Machine-learning estimates for known or invented materials (not first-principles results):

[ML-DFT (r2SCAN)] MgZn₅Sn in P4/mmm: E_coh per atom = 1.73 eV atom⁻¹